Estimates for ideal, clean interfaces

According to ML-estimated r2SCAN+rVV10, Pm-3m ScRh3(110) on P63/mmc Hf3Al3C5(0001) has a work of separation of 4.25 J/m².